Calculated results with some random noise added

1. cubic BN, C on B's site next to interstitial H: approximate HSE06 neutral complex dissociation energy 4.57 eV
2. α-quartz SiO2, substitutional Hf on the Si sublattice paired with Mg at a Si site: approximate HSE06 binding energy when E_F lies at mid-gap 0.25 eV
3. Hf0.5Zr0.5O2 in hafnia's polar orthorhombic form, with Hf and Zr in alternate (001) planes, extra, interstitial O atom beside W on the Hf site: approximate HSE06 (remark: W_Hf–O_i(-6) may not be converged; some electrons of W_Hf–O_i(-6) may be the host's own; some electrons of W_Hf(-4) may be the host's own) energy gain upon W_Hf(-4) + O_i(-2) → W_Hf–O_i(-6) -0.25 eV
4. monoclinic ZrO2, interstitial H atom with Y at a site normally held by Zr as its nearest neighbour: approximate HSE06 association energy for Y_Zr(-1) + H_i(+1) → Y_Zr–H_i(0) 0.58 eV
5. hexagonal La2O3, nearest-neighbour configuration of the V_O defect and Al at a site normally held by La: approximate HSE06 (remark: a level of v_O(-1) may be missing) pair binding energy (Al_La(-1) + v_O(-1) → Al_La–v_O(-2)) 0.22 eV
6. diamond-cubic Ge (space group Fd-3m), C on Ge's site next to interstitial Li: approximate HSE06 pair binding energy for a Fermi level at the conduction band's bottom 0.01 eV
7. wurtzite AlN, Ga_Al substitutional defect paired with a vacant Al site at nearest-neighbour distance: approximate HSE06 (remark: Ga_Al–v_Al can rearrange into a lower defect; v_Al can rearrange into a lower defect) charge-conserving binding energy for Ga_Al(0) + v_Al(-3) → Ga_Al–v_Al(-3) -0.18 eV
8. zinc-blende InP, P_In-Si_In pair: approximate HSE06 binding energy (attraction positive) for P_In(0) + Si_In(+1) → P_In–Si_In(+1) 0.74 eV
9. argutite (GeO2), Ga_Ge-V_O pair: approximate HSE06 binding energy in the neutral charge state 2.77 eV
10. wurtzite GaN (space group P63mc), one Al atom in place of a host Ga atom and Fe occupying one Ga site side by side: approximate HSE06 binding energy (positive if they attract) (between neutral defects) -0.01 eV
11. tetragonal SrTiO3, nearest-neighbor pair of an oxygen vacancy and substitutional magnesium on the titanium sublattice: approximate HSE06 (remark: sensitive to the host's soft mode; the perfect host can distort, which the reference lacks) equilibrium binding energy at mid-gap 0.29 eV
12. beta-Si3N4 (space group P63/m), B on Si's site next to Mg on Si's site: approximate HSE06 binding energy (positive if they attract) (B_Si(0) + Mg_Si(0) → B_Si–Mg_Si(0)) 0.82 eV
13. bixbyite Sc2O3, one Al atom in place of a host Sc atom adjacent to substitutional Mg on the Sc site: approximate HSE06 charge-conserving binding energy for Al_Sc(0) + Mg_Sc(0) → Al_Sc–Mg_Sc(0) 0.36 eV
14. diamond cubic Si, substitutional In on the Si site next to Sb on the Si sublattice: approximate HSE06 Fermi-level-dependent binding energy at the conduction band's bottom 0.88 eV
15. cubic diamond (C), first-neighbour pair formed by one Be atom in place of a host C atom and a single H interstitial: approximate HSE06 binding energy associated with Be_C(-1) + H_i(0) → Be_C–H_i(-1) 4.48 eV
16. monoclinic HfO2, W_Hf-V_O complex: approximate HSE06 binding energy of the neutral pair 0.64 eV
17. rutile TiO2, V_O-V_O pair: approximate HSE06 (remark: sensitive to the host's soft mode) E_B (neutral) 0.29 eV
18. beta-Ga2O3 (space group C2/m), nearest-neighbour pair of the Ca_Ga substitutional defect and C on the O sublattice: approximate HSE06 (remark: the host may rearrange around C_O–Ca_Ga(+3); C_O–Ca_Ga(+3) may not be converged) binding energy (positive if they attract) (C_O(+4) + Ca_Ga(-1) → C_O–Ca_Ga(+3)) 1.51 eV
19. wurtzite ZnO, nearest-neighbor pair of chlorine replacing an oxygen atom and substitutional aluminum on the zinc sublattice: approximate HSE06 binding energy when E_F lies at mid-gap -0.53 eV
20. HfSiO4 (space group I41/amd), vacancy of O next to a vacancy of O: approximate HSE06 fixed-charge binding energy (q = 0) 0.12 eV
21. zinc-blende GaAs (space group F-43m), Ga on As's site next to Se on As's site: approximate HSE06 neutral-state association energy 1.11 eV
22. α-Al2O3, C_Al substitutional defect with Zr occupying one Al site as its nearest neighbour: approximate HSE06 binding energy (positive if they attract) (Fermi level at mid-gap) 0.52 eV
23. 2H-WSe2 (space group P63/mmc), Cl occupying one Se site as a nearest neighbour of the Se monovacancy: approximate HSE06 binding energy in the neutral charge state 1.25 eV
24. tetragonal rutile SnO2, fluorine in place of one oxygen atom next to a vacancy on the oxygen site: approximate HSE06 reaction energy gain for F_O(+1) + v_O(0) → F_O–v_O(+1) 0.32 eV